Estimated by a model fitted to DFT

CuAu(101) on fluorite-type CeO2(110); ML-predicted r²SCAN+rVV10 (remark: this method failed a lab check: a work of adhesion's change between two substrates); work of separation 1 J/m²
cubic Au(111) on top of cubic BeSe(100); ML-predicted r²SCAN+rVV10 (remark: this method failed a lab check: work of separation); work of separation 1.08 J/m²
cubic Pt(100) on top of cubic LiBr(100); ML-predicted r²SCAN+rVV10 (remark: this method failed a lab check: work of separation); work of separation 0.75 J/m²
I4/mcm Fe2B(211) on Cmce BaB2Se6(001); ML-predicted r²SCAN+rVV10 (remark: this method failed a lab check: work of separation); work of separation 1.27 J/m²
tetragonal GeO2(100) on top of cubic K2S(110); ML-predicted r²SCAN+rVV10; work of separation 0.56 J/m²
Pm-3m PaIr3(111) on Fm-3m SrCl2(111); ML-predicted r²SCAN+rVV10 (remark: this method failed a lab check: work of separation); work of separation 0.7 J/m²
rhombohedral RbLuO2(10-14) on top of cubic Cu3TaS4(110); ML-predicted r²SCAN+rVV10; work of separation 1.18 J/m²
cubic LaPt2(100) on top of orthorhombic Ir2Si(100); ML-predicted r²SCAN+rVV10; work of separation 3.82 J/m²
P21/c LaTaO4(100) on P42/mnm MgSb2O6(001); ML-predicted r²SCAN+rVV10; work of separation 1.46 J/m²
trigonal Sc2C(0001) on top of tetragonal KAlF4(102); ML-predicted r²SCAN+rVV10 (remark: this method failed a lab check: work of separation); work of separation 0.6 J/m²
monoclinic NbTe2(10-1) on top of cubic Nb3Al2C(100); ML-predicted r²SCAN+rVV10; work of separation 1.7 J/m²
Pm-3m TiTc(100) on C2/m Ni3Sn4(001); ML-predicted r²SCAN+rVV10; work of separation 3.28 J/m²